Read every value below as a machine-learned estimate of what the stated method would give, not as a calculation or measurement. Some random noise has been added.

For reference, the ML-predicted HSE06 binding energy of the added interstitial for a single S interstitial bound to the Mg4V complex in Si (remark: all defects neutral) is 4.83 eV.
Using ML-predicted HSE06, we find that the pair dissociation energy (energy needed to split the neutral pair into isolated neutral defects) for interstitial Cr paired with a single Se atom replacing O at nearest-neighbour distance in HfO2 (P21/c) is -0.16 eV.
According to ML-predicted HSE06, the pair dissociation energy (energy needed to split the neutral pair into isolated neutral defects) for bulk 2H-MoS2 with S at an interstitial site sitting right next to an interstitial Au atom equals 0.5 eV.
The short answer is that the ML-predicted HSE06 pair binding strength (energy by which the neutral pair lies below its separate neutral constituents) for the nearest-neighbour configuration of an interstitial Cl atom and H occupying one P site in InP is 3.13 eV.
Next is an interface between amorphous CaO and Si(001) containing Cr at an interstitial site (remark: an idealized interface; a learned potential made the glass), where ML-predicted r2SCAN puts the interface segregation energy (lowest-energy interface site minus semiconductor bulk site) at -0.1 eV.
The separation energy per unit area (after relaxation, impurity kept on the side that minimizes the energy) for the Pt(111)/SiO2(001) (α-cristobalite structure) interface with 7.0 C atoms per square nanometre (remark: not checked against measurements), according to ML-predicted r2SCAN, is 1.83 J/m².
The ML-predicted r2SCAN data give the energy of segregation (dopant at the optimal interface site minus dopant in the semiconductor) for the Na_i defect at the CoSi/Si(111) interface (remark: an idealized interface) as -3.2 eV.
Using ML-predicted r2SCAN+rVV10, we find that the relaxed work of separation (impurity left on the energetically preferred surface) for an interface holding N at a dose of 7.5e14 cm^-2 between Pd(111) and BaO(001) (rock salt structure) (remark: this method failed a lab check: a work of adhesion's change between two substrates) is 1.0 J/m2.
Our ML-predicted HSE06 estimate of the binding energy (neutral pair relative to its separate neutral parts, positive if bound) for bulk 2H-WSe2 containing the P-on-Se substitution and the Co_W substitutional defect as nearest neighbours is 0.4 eV.
For Pb(111)/rock salt-type MgO(110) with 1.3e15 F atoms per square centimetre between film and substrate (remark: this method failed a lab check: a work of adhesion's change between two substrates), the ML-predicted r2SCAN+rVV10 interfacial work of separation is 2.6 J/m2.
In this work, the binding energy (cost of moving the two defects far apart, all species neutral) for CdTe (F-43m) with a single Nb interstitial sitting right next to Ag at a site normally held by Cd at the ML-predicted HSE06 level is 2.37 eV.
Here the pair stabilization energy (energy saved by combining two neutral defects into a neutral complex) for a defect pair in monolayer WS2 with a single Na atom replacing W next to Te substituting for S is given by ML-predicted HSE06 as 0.6 eV.
The short answer is that the ML-predicted r2SCAN segregation energy for an interface between Pd and Si(111) containing the Ga-on-Si substitution (remark: an idealized interface) is -1.2 eV.
In ML-predicted HSE06, the association energy (energy released on pairing, with all species neutral) associated with the 1NN complex of a single B interstitial with one H atom in an interstitial position in rutile TiO2 is 0.5 eV.
Q: What is the ML-predicted HSE06 pair binding strength (energy by which the neutral pair lies below its separate neutral constituents) for the nearest-neighbour configuration of one Mo atom in an interstitial position and La on the In sublattice in bixbyite In2O3? A: about 0.80 eV.
